At the ML-DFT (r2SCAN) level, Ra4Mg6Ti4N4F21 (P4/mmm, No. 123) shows a constant-volume specific heat capacity at 298 K of 0.482 J/g·K.

At the ML-DFT (r2SCAN) level, Na18VGa2Br3O15 (F-43m, No. 216) shows a constant-volume specific heat capacity at 298 K of 0.766 J/g·K.

According to ML-DFT (r2SCAN), Y3CoAlS7 (R-3m, No. 166) has a constant-volume specific heat capacity at 298 K of 0.471 J/g·K.

At the ML-r²SCAN+rVV10 level, PtGa2SiS6 (C2/m, No. 12) shows a constant-volume specific heat capacity at 298 K of 0.385 J/g·K.